# Learned estimates of DFT results (not first-principles results)

[ML-r2SCAN] HfSc4In2 [R-3m], (11-20) surface: electron work function = 3.78 eV
[ML-PBEsol] IrTaCa3 [No. 63], (010) face: electron work function = 2.73 eV
[ML-r²SCAN+rVV10] GaScSr2SiO3 [No. 129], (001) face: electron work function = 1.79 eV
[ML-r²SCAN+rVV10] SiW [No. 65], (112) face: electron work function = 4.67 eV